Machine-learning estimates, not calculations

alpha-quartz GeO2 [P3121], Cl interstitial next to a H_i interstitial; estimated HSE06 (remark: shallow levels aren't counted); transition level above valence band (+2/0): 2.4 eV
monoclinic HfO2, Ti on Hf's site next to interstitial Cu; surrogate HSE06 (remark: shallow levels aren't counted); E(+3/+2) − E_VBM: 0.71 eV
wurtzite AlN [P63mc], Mn_Al-S_N complex; ML-predicted HSE06 (remark: shallow levels aren't counted); transition level for +1/0 relative to the VBM: 1.79 eV
4H-SiC, Sc on the Si sublattice in the first coordination shell of the O interstitial; estimated HSE06 (remark: shallow levels aren't counted); -1/-3 level relative to the VBM: 2.93 eV
zinc-blende InP, one Ag atom in place of a host In atom next to Si occupying one P site; estimated HSE06 (remark: shallow levels aren't counted); E(-1/-2) − E_VBM: 0.79 eV
bulk hexagonal BN, Re on the B sublattice as a nearest neighbour of W occupying one B site; ML-predicted HSE06 (remark: shallow levels aren't counted); transition level above valence band (+3/+2): 0.83 eV
α-quartz SiO2, Zn_Si substitution beside gallium on the silicon site; surrogate HSE06 (remark: shallow levels aren't counted); transition level above valence band (-2/-3): 4.5 eV
wurtzite GaN [P63mc], In_Ga-V_N pair; ML-estimated HSE06 (remark: shallow levels aren't counted); transition level above valence band (+2/+1): 0.21 eV
α-Al2O3, Fe_Al-Ge_Al complex; ML-HSE06 (remark: shallow levels aren't counted); energy of the 0/-2 transition above the valence band top: 6.02 eV
sinoite (Si2N2O), Hf_Si-O_i pair; ML-predicted HSE06 (remark: shallow levels aren't counted); ε(0/-1) − E_V: 2.7 eV
diamond cubic Si [Fd-3m], first-neighbour pair formed by Y occupying one Si site and the S_Si substitutional defect; estimated HSE06 (remark: shallow levels aren't counted); +1/0 level, VBM-referenced: 0.93 eV
β-Ga2O3, complex of boron in place of one gallium atom and magnesium at a gallium site; surrogate HSE06 (remark: shallow levels aren't counted); (+1/0) level measured from the valence band maximum: 0.63 eV
anatase TiO2 [I41/amd], beryllium in place of one titanium atom paired with chlorine replacing an oxygen atom; ML-predicted HSE06 (remark: shallow levels aren't counted); thermodynamic charge transition level (+3/+1) from the valence band: 1.19 eV
2H-MoS2 [P63/mmc], interstitial Fe beside substitutional C on the S sublattice; ML-estimated HSE06 (remark: shallow levels aren't counted); transition level above valence band (+1/0): 0.25 eV
zinc-blende GaAs, nearest-neighbor pair of Ta on the Ga site and Sb on the Ga site; ML-HSE06 (remark: shallow levels aren't counted); +2/+1 charge-state transition energy above the VBM: 1.29 eV
SiGe, ordered as zinc blende (the real alloy is random), nearest-neighbour configuration of an extra O atom between lattice sites and a single N interstitial; ML-estimated HSE06 (remark: shallow levels aren't counted); energy of the +1/0 transition above the valence band top: 0.48 eV
monoclinic ZrO2 [P21/c], Mn atom at an interstitial site beside Na replacing a Zr atom; estimated HSE06 (remark: shallow levels aren't counted); ε(0/-1) referenced to the valence band edge: 2.72 eV
HfZrO4 [Pc], In on Zr's site next to N on O's site, an ordered alloy; ML-HSE06 (remark: shallow levels aren't counted); +1/0 level relative to the VBM: 2.05 eV
bixbyite Y2O3, single P atom replacing O as a nearest neighbour of Cd occupying one Y site; ML-estimated HSE06 (remark: shallow levels aren't counted); transition level above valence band (+4/+2): 2.13 eV
bixbyite In2O3, B on In's site next to Ca on In's site; surrogate HSE06 (remark: shallow levels aren't counted); +2/+1 level, VBM-referenced: 0.19 eV
beta-Si3N4 [P63/m], Cd_Si-Sc_Si complex; ML-HSE06 (remark: shallow levels aren't counted); transition level above valence band (-1/-2): 1.48 eV
fluorite CaF2, one F atom in place of a host Ca atom adjacent to one Zn atom in place of a host Ca atom; estimated HSE06 (remark: shallow levels aren't counted); +2/+1 ionization level above the VBM: 2 eV
InGaZnO4 [P2/m], Mg_Ga-Sn_Ga complex, an ordered alloy; surrogate HSE06 (remark: shallow levels aren't counted); thermodynamic +1/0 level above the valence band: 0.07 eV
zinc-blende ZnS [F-43m], C on Zn's site next to Na on Zn's site; ML-estimated HSE06 (remark: shallow levels aren't counted); thermodynamic +1/-1 level above the valence band: 1.98 eV